1. non-crystalline gallium-germanium-tellurium-selenium (8 at.% Ga, 20 at.% Ge, 50 at.% Te and 22 at.% Se): ML-HSE (remark: a learned potential made the glass) estimated gap without tail states 1.45 eV
2. non-crystalline germanium-silicon-arsenic-tellurium-selenium (24 at.% Ge, 7 at.% Si, 39 at.% As, 4 at.% Te and 26 at.% Se): ML-HSE (remark: a learned potential made the glass) estimated gap without tail states 1.72 eV
3. non-crystalline gallium-silicon-tellurium-sulfur (13 at.% Ga, 13 at.% Si, 36 at.% Te and 38 at.% S): ML-HSE (remark: a learned potential made the glass) estimated gap without tail states 1.75 eV
4. amorphous As43Sb5Se31S21: ML-HSE (remark: a learned potential made the glass) estimated gap without tail states 2.20 eV
5. non-crystalline gallium-germanium-arsenic (29 at.% Ga, 35 at.% Ge and 36 at.% As): ML-HSE (remark: a learned potential made the glass) estimated gap without tail states 1.80 eV
6. non-crystalline Si24.8Bi14.6O38.8N21.8: ML-r²SCAN (remark: a learned potential made the glass) estimated gap with tail states 2.30 eV
7. amorphous Ge22Te53Se25: ML-HSE (remark: a learned potential made the glass) estimated gap without tail states 1.52 eV
8. non-crystalline arsenic-selenium (41 at.% As and 59 at.% Se): ML-HSE (remark: a learned potential made the glass) estimated gap without tail states 2.18 eV
9. non-crystalline Ta16.5Si14.1O69.4: ML-HSE (remark: a learned potential made the glass) estimated gap with tail states 5.02 eV
10. amorphous Si67Al19La14 oxynitride with 40% N: ML-HSE (remark: a learned potential made the glass) estimated gap with tail states 4.33 eV
11. non-crystalline indium-tellurium (26 at.% In and 74 at.% Te): ML-HSE (remark: a learned potential made the glass) estimated gap without tail states 1.39 eV
12. non-crystalline gallium-germanium-sulfur (37 at.% Ga, 26 at.% Ge and 37 at.% S): ML-r²SCAN+D3 (remark: a learned potential made the glass) estimated gap without tail states 1.73 eV